Machine-learning estimates, not calculations

ML-r2SCAN+rVV10 predicts that Mo3B2(110) on top of Ru(0001) has a work of separation of 5.7 J/m².